Estimated by a model fitted to DFT

{"formula": "Hf₂Si(101) on top of Nb₄O₅(101)", "xc": "surrogate r²SCAN+rVV10", "work of separation [J/m²]": 3.55}
{"formula": "Mo(111) on top of LaRu₂(100)", "xc": "surrogate r²SCAN+rVV10", "work of separation [J/m²]": 4.33}